O32 Sc11 W5 (P2) | ML-r²SCAN+U | transverse acoustic velocity 3.6 km s⁻¹